Rough figures, taken from calculations and perturbed at random.

With exchange and correlation described by approximate r2SCAN, the binding energy of the complex (positive = bound) for (O$_{\mathrm{i}}$-O$_{\mathrm{i}}$)′′ formed from O$_{\mathrm{i}}$′ + O$_{\mathrm{i}}$′ for an O$_{\mathrm{i}}$-O$_{\mathrm{i}}$ pair in α-quartz silicon(IV) oxide (P3$_2$21, trigonal) is about 0.6 eV.
The binding energy of the complex (positive = bound) for (Va$_{\mathrm{Zn}}$-H$_{\mathrm{i}}$)$^{•}$ formed from Va$_{\mathrm{Zn}}^{×}$ + H$_{\mathrm{i}}^{•}$ obtained with approximate HSE06 for a H$_{\mathrm{i}}$-Va$_{\mathrm{Zn}}$ pair in indium gallium zinc oxide (P2/m, monoclinic, alloy with ordered site occupancy) (remark: the host may rearrange around v_Zn–H_i(+1); the host may rearrange around v_Zn(0)) is 1.91 eV.
Checked the approximate PBE0 binding energy of the complex (positive = bound) for (Be$_{\mathrm{Al}}$-Li$_{\mathrm{Al}}$)′′ formed from Be$_{\mathrm{Al}}$′ + Li$_{\mathrm{Al}}$′ for a Li$_{\mathrm{Al}}$-Be$_{\mathrm{Al}}$ pair in aluminium nitride and got 0.42 eV.
For a Hf$_{\mathrm{In}}$-F$_{\mathrm{O}}$ pair in bixbyite diindium trioxide, the binding energy of the complex (positive = bound) for Fermi level at the host's own trapped hole's level expected from approximate HSE06 is -0.30 eV.
The approximate HSE06 binding energy of the complex (positive = bound) for (Sc$_{\mathrm{Mg}}$-Va$_{\mathrm{O}}$)$^{•••}$ formed from Sc$_{\mathrm{Mg}}^{•}$ + Va$_{\mathrm{O}}^{••}$ for a Va$_{\mathrm{O}}$-Sc$_{\mathrm{Mg}}$ pair in magnesium monoxide is -1.13 eV.
System: Al on Ga's site next to Si on Ga's site in InGaZnO4 (P2/m, an ordered alloy); functional: approximate HSE06; binding energy of the complex (positive = bound) for E$_F$ = E$_v$ + E$_g$/2: about 0.19 eV.
